Within ML-HSE06+SOC, the junction between Ge and Hg0.3125Zn0.6875S0.6875Se0.3125 on a (001) Si0.40625Ge0.59375 substrate (remark: this method failed a lab check) is found to have a conduction-band edge of the second layer above that of the first layer of -0.45 eV.
Within ML-HSE06+SOC, the junction between AlAs0.9375P0.0625 and Al0.0625Ga0.9375As0.75Sb0.25 on a (001) GaAs substrate (remark: this method failed a lab check) is found to have a conduction-band edge of the second layer above that of the first layer of 0.04 eV.
Within ML-HSE06+SOC, AlAs0.5625P0.4375/InAs on In0.9375Ga0.0625P(001) (remark: this method failed a lab check) is found to have a conduction-band edge of the second layer above that of the first layer of -0.58 eV.
the junction between GaAs and ZnSe0.8125Te0.1875 on a (001) InAs substrate was studied in ML-HSE06+SOC (remark: this method failed a lab check), where its conduction-band edge of the second layer above that of the first layer equals 0.53 eV.